Surrogate-model predictions

formula, method, remark, result
Pt(111)/HfMo2(100) interface, ML-predicted r²SCAN+rVV10, -, work of interfacial separation 5.85 J/m2
Pm-3m LaMg(110) on Fm-3m Na2O(111), ML-predicted r²SCAN+rVV10, this method failed a lab check: work of separation, work of interfacial separation 0.81 J/m2
TiAl(110)/BaMoO3(100) interface, ML-predicted r²SCAN+rVV10, -, work of interfacial separation 3.56 J/m2
TiW(110) [bcc (110)]/CdZnTe2(100) [zincblende (110)] interface, ML-predicted r²SCAN+rVV10, this method failed a lab check: work of separation, work of interfacial separation 2.07 J/m2
rhombohedral Al2O3(0001)/cubic CuI(111)A interface, ML-predicted r²SCAN+rVV10, -, work of interfacial separation 0.62 J/m2
CdSiAs2(101)/GaSb(100) interface, ML-predicted r²SCAN+rVV10, -, work of interfacial separation 0.77 J/m2
cubic TaN(100)/Ti3SiC2(10-12) interface, ML-predicted r²SCAN+rVV10, -, work of interfacial separation 3.26 J/m2
Ni(111)/TaRuSb(110) interface, ML-predicted r²SCAN+rVV10, this method failed a lab check: work of separation, work of interfacial separation 3.95 J/m2
Co2Si(100)/ZrN(100) interface, ML-predicted r²SCAN+rVV10, -, work of interfacial separation 4.15 J/m2
MoP2(111)/tetragonal YSi2(001) interface, ML-predicted r²SCAN+rVV10, -, work of interfacial separation 1.93 J/m2
Ti(0001) on NiSi(011) (MnP structure), ML-predicted r²SCAN+rVV10, "this method has passed no lab check, and failed one on pairs that react", work of separation (WoS) 4.4 J/m2
C2/m TaSb2(001) on P4/mbm Hf3Ge2(110), ML-predicted r²SCAN+rVV10, -, work of interfacial separation 3.68 J/m2
Ir3Ge7(100)/MgH2(110) interface, ML-predicted r²SCAN+rVV10, this method failed a lab check: work of separation, work of interfacial separation 1.19 J/m2
cubic ZnS(110)/SrTa2O6(001) interface, ML-predicted r²SCAN+rVV10, -, work of interfacial separation 0.56 J/m2
Pa-3 MgSe2(110) on P42/mnm MgF2(110), ML-predicted r²SCAN+rVV10, -, work of interfacial separation 1.09 J/m2
Ir(111)/NiAl(110) interface, ML-predicted r²SCAN+rVV10, -, work of interfacial separation 4.85 J/m2
Pt(100)/FeAl6(001) interface, ML-predicted r²SCAN+rVV10, -, work of interfacial separation 5.67 J/m2
LaB6(111)/Ga4GeO8(20-1) interface, ML-predicted r²SCAN+rVV10, this method failed a lab check: work of separation, work of interfacial separation 0.82 J/m2
Cu3Al(021)/Ir2Si(001) interface, ML-predicted r²SCAN+rVV10, -, work of interfacial separation 4.1 J/m2
Fm-3m HoS(100) on P-3m1 HfSe2(0001), ML-predicted r²SCAN+rVV10, this method failed a lab check: work of separation, work of interfacial separation 0.78 J/m2
Ta2C(01-11)/Ag(110) interface, ML-predicted r²SCAN+rVV10, -, work of interfacial separation 2.28 J/m2
Th(100)/SrMg2Bi2(0001) interface, ML-predicted r²SCAN+rVV10, this method failed a lab check: work of separation, work of interfacial separation 1.35 J/m2
Cu(111) on Mo-ended MoB2(0001) (rhombohedral MoB2 structure), ML-predicted r²SCAN+rVV10, "this method has passed no lab check, and failed one on pairs that react", work of separation (WoS) 3.97 J/m2
Cu(110)/Zn3Mo2O9(001) interface, ML-predicted r²SCAN+rVV10, this method failed a lab check: work of separation, work of interfacial separation 1.2 J/m2
P6/mmm CoSn(10-10) on P63/mmc NbSe2(0001), ML-predicted r²SCAN+rVV10, -, work of interfacial separation 1.3 J/m2
Cr(110)/PdAs2(110) interface, ML-predicted r²SCAN+rVV10, -, work of interfacial separation 3.03 J/m2
Lu(0001)/ScAl3(100) interface, ML-predicted r²SCAN+rVV10, -, work of interfacial separation 3.21 J/m2
Sr(111)/ThO2(111) stack, ML-predicted r²SCAN+rVV10, this method failed a lab check: a work of adhesion's change between two substrates, work of separation (WoS) 0.6 J/m2
Pm-3m FeCo(110) on P63/mcm Hf5Si3(10-10), ML-predicted r²SCAN+rVV10, -, work of interfacial separation 4.67 J/m2
V(110)/Zr-terminated SrZrO3(010) stack, ML-predicted r²SCAN+rVV10, this method failed a lab check: a work of adhesion's change between two substrates, work of separation (WoS) 2.1 J/m2
Nb3Ge(100)/In(001) interface, ML-predicted r²SCAN+rVV10, -, work of interfacial separation 2.63 J/m2
Ir2P(110)/CuBSe2(101) interface, ML-predicted r²SCAN+rVV10, this method failed a lab check: work of separation, work of interfacial separation 1.98 J/m2